Properties predicted by machine learning for materials that may not exist.

HoSc₇Ag₂Pt₄S₈ (Pm) by ML-DFT (r2SCAN) (remark: 4f moments left out) => net spin moment 0.000 μB/atom
BiBI (C2/m) by ML-r²SCAN+rVV10 => elastic constant C66 9.6 GPa